Surrogate-model predictions

monoclinic HfO₂ in P2₁/c, pair made of a N interstitial and a Li interstitial | surrogate HSE06 (remark: shallow levels aren't counted) | (4+/3+) charge transition level above the VBM: 0.96 eV